ML estimates (not calculations):

[ML-r2SCAN+rVV10 shifted to the HSE06 gap] monoclinic C6H5N3O (P21/c, no. 14): Δn(λ → ∞) = 0.4
[ML-r2SCAN] monoclinic Be5 F12 Li1 N1 O1 (P21, no. 4): mean atomic volume = 12 Å³/atom